According to ML-r2SCAN shifted to the HSE06 gap, Mg2HgClF9 in Pba2 has a static electronic birefringence of 0.150.
According to ML-r2SCAN+rVV10 shifted to the HSE06 gap, C3H7GeO7Zn in P212121 has a static electronic birefringence of 0.0233.
At the ML-r2SCAN shifted to the HSE06 gap level, RbSc(SiO3)2 in C2/c shows a static electronic birefringence of 0.031.
According to ML-r2SCAN shifted to the HSE06 gap, Ca2Mg2O4Te in Pnma has a static electronic birefringence of 0.106.
According to ML-r2SCAN+rVV10 shifted to the HSE06 gap, CaAl2S2Se2 in Cccm has a static electronic birefringence of 0.123.
At the ML-r2SCAN shifted to the HSE06 gap level, OsTl2O2F4 in C2/m, monoclinic shows a static electronic birefringence of 0.34.
At the ML-r2SCAN+rVV10 shifted to the HSE06 gap level, Zn2TlLiS4 in I-42m, tetragonal shows a static electronic birefringence of 0.0153.
At the ML-r2SCAN+rVV10 shifted to the HSE06 gap level, BiAsS4 in P21/c shows a static electronic birefringence of 0.177.
At the ML-r2SCAN shifted to the HSE06 gap level, SrRb2Sb2O6 in C2/m, monoclinic shows a static electronic birefringence of 0.065.
According to ML-r2SCAN+U shifted to the HSE06 gap, PdBi2F8 in C2/m, monoclinic has a static electronic birefringence of 0.080.
According to ML-r2SCAN+rVV10 shifted to the HSE06 gap, ordered Pb2AsS3I0.5Br0.5 in Pmn2_1, orthorhombic has a static electronic birefringence of 0.145.
At the ML-r2SCAN+rVV10 shifted to the HSE06 gap level, N10H8O6Zn in C2/c, monoclinic shows a static electronic birefringence of 0.32.
At the ML-r2SCAN+rVV10 shifted to the HSE06 gap level, C10H8Br2N2OCd in C2, monoclinic shows a static electronic birefringence of 0.32.
According to ML-r2SCAN shifted to the HSE06 gap, IrSnCdO6 in P312, trigonal has a static electronic birefringence of 0.32.
According to ML-r2SCAN shifted to the HSE06 gap, Zn2SeO3F2 in Pnma, orthorhombic has a static electronic birefringence of 0.100.
According to ML-r2SCAN+rVV10 shifted to the HSE06 gap, PuNa3Ge2Se6 in C2/m, monoclinic has a static electronic birefringence of 0.51.
According to ML-r2SCAN+rVV10 shifted to the HSE06 gap, AlCd2AsS2 in Pmn2_1, orthorhombic has a static electronic birefringence of 0.044.
According to ML-r2SCAN+rVV10 shifted to the HSE06 gap, C10H8Cl2F2OPb in C2, monoclinic has a static electronic birefringence of 0.176.
At the ML-r2SCAN shifted to the HSE06 gap level, RbGdW2O8 in C2/c shows a static electronic birefringence of 0.058.
According to ML-r2SCAN+U shifted to the HSE06 gap, MoCa2O4 in P-4m2, tetragonal has a static electronic birefringence of 0.075.
At the ML-r2SCAN shifted to the HSE06 gap level, Fe2SO4 in C2/c, monoclinic shows a static electronic birefringence of 0.051.
According to ML-r2SCAN shifted to the HSE06 gap, Y11Ga20TiO48 in F222 has a static electronic birefringence of 0.030.
According to ML-r2SCAN shifted to the HSE06 gap, sodium permanganate in Pnma, orthorhombic has a static electronic birefringence of 0.0219.
At the ML-r2SCAN+rVV10 shifted to the HSE06 gap level, Ag2InK4Cs3Sb2N2 in P-1, triclinic shows a static electronic birefringence of 0.43.